These calculated values have been blurred a little, so none is exact.

Next is Rh in the Mo matrix (T = 400 K), where approximate DFT-r2SCAN puts the segregation energy at the deepest site at -1.45 eV.
Within approximate DFT-r2SCAN, the segregation energy at the deepest site for Co in the Ir matrix (T = 500 K) comes to -0.33 eV.
With the approximate DFT-r2SCAN functional, the segregation energy at the deepest site for Hg in W at 750 K works out to about -2.09 eV.
Approximate DFT-r2SCAN predicts the segregation energy at the deepest site for Ge in the Ag matrix (T = 700 K) to be about -0.5 eV.
For W in Pt at 750 K, the segregation energy at the deepest site at the approximate DFT-r2SCAN level of theory is -0.1 eV.
In this work, the segregation energy at the deepest site for F in Ni at 700 K at the approximate DFT-r2SCAN level is about -1.3 eV.
Property: segregation energy at the deepest site; system: Pb in the Al matrix (T = 800 K); approximate DFT-r2SCAN value: about -1.16 eV.
The predicted segregation energy at the deepest site for phosphorus in hexagonal close-packed cobalt at 800 K, using approximate DFT-r2SCAN, is about -0.5 eV.
Estimated segregation energy at the deepest site for Na in the Au matrix (T = 400 K) (approximate DFT-r2SCAN): -0.12 eV.
Based on approximate DFT-r2SCAN, the segregation energy at the deepest site for Bi in the Au matrix (T = 750 K) is estimated at -0.7 eV.
Our approximate DFT-r2SCAN estimate of the segregation energy at the deepest site for vanadium in hexagonal close-packed cobalt at 850 K is about -0.05 eV.
As for Mn in the Cu matrix (T = 900 K), the segregation energy at the deepest site with approximate DFT-r2SCAN comes out at -0.55 eV.
Entry for Be in Ni at 500 K: approximate DFT-r2SCAN segregation energy at the deepest site = about -0.63 eV.
